## Sr2Nb5O9(001)/TiAl(001) junction, coincidence cell 3
ML-r2SCAN+rVV10 results
remark: this method failed a lab check
work of separation: 2.76 J/m2

## PdZr31Bi16P16 in C2
ML-r2SCAN+rVV10 results
incompressibility: 109 GPa

## non-crystalline Al0.63Ti0.2Ta0.11Zr0.06O1.74
ML-r2SCAN+rVV10 results
remark: a learned potential made the glass
Young's modulus: 144 GPa

## P4132 Nb3Al2C(110) on P4mm SrTiO3(110)
ML-r2SCAN+rVV10 results
remark: this method failed a lab check
work of separation: 1.92 J/m2

## V12Sn5Ir10Rh12 in I4/m, (310) surface
ML-r²SCAN results
work function: 4.53 eV

## LaCr2Al20 in Fd-3m, aluminum–chromium anti-site defect pair, charge: 0
ML-r²SCAN results
E_f (close antisite pair): 1.53 eV

## xenotime-type lanthanum phosphate, P self-interstitial (P_i)
ML-HSE results
remark: further charges may be stable
transition level ε(−/0) measured from the VBM: 4.64 eV

## CaCeGe3 in Cmcm, (010) surface
ML-r²SCAN results
work function: 2.29 eV